{"compound": "monolayer GaS on Zn(0001)", "method": "ML-r2SCAN+rVV10", "unrelaxed work of separation W_sep [J m-2]": 0.3}
{"compound": "Bi2Se3 monolayer on an IrO2(110) electrode", "method": "ML-r2SCAN+rVV10", "unrelaxed work of separation W_sep [J m-2]": 1.1}
{"compound": "PtTe2 monolayer on a Ni(100) electrode", "method": "ML-r2SCAN+rVV10", "unrelaxed work of separation W_sep [J m-2]": 1.9}
{"compound": "ZrNCl monolayer on a PdBi2 electrode", "method": "ML-r2SCAN+rVV10", "unrelaxed work of separation W_sep [J m-2]": 0.3}
{"compound": "MoSe2 monolayer on a VSe2 electrode", "method": "ML-r2SCAN+rVV10", "unrelaxed work of separation W_sep [J m-2]": 0.3}
{"compound": "WS2 monolayer on a Hf(0001) electrode", "method": "ML-r2SCAN+rVV10", "unrelaxed work of separation W_sep [J m-2]": 2.6}
{"compound": "HfS2 monolayer on a Re(10-10) electrode", "method": "ML-r2SCAN+rVV10", "unrelaxed work of separation W_sep [J m-2]": 2.2}
{"compound": "monolayer GeSe on Ni(100)", "method": "ML-r2SCAN+rVV10", "unrelaxed work of separation W_sep [J m-2]": 3.5}
{"compound": "WSi2N4 monolayer on a TiC(100) electrode", "method": "ML-r2SCAN+rVV10", "unrelaxed work of separation W_sep [J m-2]": 0.4}
{"compound": "BiOI monolayer on a Ti2CCl2 electrode", "method": "ML-r2SCAN+rVV10", "unrelaxed work of separation W_sep [J m-2]": 0.2}
{"compound": "monolayer BiOBr on Bi(0001)", "method": "ML-r2SCAN+rVV10", "unrelaxed work of separation W_sep [J m-2]": 0.3}
{"compound": "monolayer ZrNCl on VN(100)", "method": "ML-r2SCAN+rVV10", "unrelaxed work of separation W_sep [J m-2]": 0.5}
{"compound": "monolayer InSe on Zn(0001)", "method": "ML-r2SCAN+rVV10", "unrelaxed work of separation W_sep [J m-2]": 0.3}
{"compound": "BiOBr monolayer on a Bi(01-12) electrode", "method": "ML-r2SCAN+rVV10", "unrelaxed work of separation W_sep [J m-2]": 0.3}
{"compound": "BiOCl monolayer on a Cd(0001) electrode", "method": "ML-r2SCAN+rVV10", "unrelaxed work of separation W_sep [J m-2]": 0.3}
{"compound": "monolayer arsenene on Td-WTe2", "method": "ML-r2SCAN+rVV10", "unrelaxed work of separation W_sep [J m-2]": 0.3}
{"compound": "GaSe monolayer on a ZrSiTe electrode", "method": "ML-r2SCAN+rVV10", "unrelaxed work of separation W_sep [J m-2]": 0.2}
{"compound": "Bi2Te3 monolayer on a Rh(111) electrode", "method": "ML-r2SCAN+rVV10", "unrelaxed work of separation W_sep [J m-2]": 1.9}
{"compound": "SnSe2 monolayer on a TaN(100) electrode", "method": "ML-r2SCAN+rVV10", "unrelaxed work of separation W_sep [J m-2]": 3.6}
{"compound": "α-In2Se3 monolayer (octahedral In down) on an Al(110) electrode", "method": "ML-r2SCAN+rVV10", "unrelaxed work of separation W_sep [J m-2]": 1.7}
{"compound": "SnO monolayer on a Pd(100) electrode", "method": "ML-r2SCAN+rVV10", "unrelaxed work of separation W_sep [J m-2]": 2.5}
{"compound": "PtS2 monolayer on a Nb2CS2 electrode", "method": "ML-r2SCAN+rVV10", "unrelaxed work of separation W_sep [J m-2]": 0.3}
{"compound": "WSSe monolayer (S side down) on a VN(100) electrode", "method": "ML-r2SCAN+rVV10", "unrelaxed work of separation W_sep [J m-2]": 0.6}
{"compound": "α-In2Se3 monolayer (octahedral In down) on a TiC(100) electrode", "method": "ML-r2SCAN+rVV10", "unrelaxed work of separation W_sep [J m-2]": 0.6}